{"compound": "Lu₃RuO₇", "space_group": "Amm2", "system": "(001) facet", "method": "ML-r2SCAN+U+rVV10", "ionization potential [eV]": 5.49}
{"compound": "Al₄Ga₂HgSe₅S₂", "space_group": "C2/m", "system": "(201̄) facet", "method": "ML-DFT-r2SCAN", "ionization potential [eV]": 5.66}
{"compound": "RaCaO₂", "space_group": "I4₁/amd", "system": "(001) facet", "method": "ML-DFT-r2SCAN", "ionization potential [eV]": 3.04}
{"compound": "Na₂CaZrS₄", "space_group": "P2/m", "system": "(111) facet", "method": "ML-DFT-r2SCAN", "ionization potential [eV]": 5.27}
{"compound": "NaLuMo₃O₈", "space_group": "P6₃mc", "system": "(101̄0) facet", "method": "ML-r2SCAN+U", "ionization potential [eV]": 4.68}
{"compound": "MoRh₂O₆", "space_group": "P1̄", "system": "(102̄) facet", "method": "ML-r2SCAN+rVV10", "ionization potential [eV]": 6.07}
{"compound": "BeSn(PO₄)₂", "space_group": "C2", "system": "(110) facet", "method": "ML-DFT-r2SCAN", "ionization potential [eV]": 8.55}
{"compound": "K₂SrSiO₄", "space_group": "P2₁/c", "system": "(100) facet", "method": "ML-DFT-r2SCAN", "ionization potential [eV]": 3.86}